Rough figures, taken from calculations and perturbed at random

When the carbon–carbon complex (C_Ga–C_N) in wurtzite GaN (P6_3mc) is calculated with approximate HSE06, the association energy (positive means attraction) for neutral defects is 4.33 eV.